# ML estimates for real and hypothetical materials

| formula | method | remark | electron barrier [eV] |
|---|---|---|---|
| ZrOs$_{2}$/4H-SiC (000$\bar{1}$) stack | ML-r²SCAN with HSE06 band edges | this method failed a lab check | 1.4 |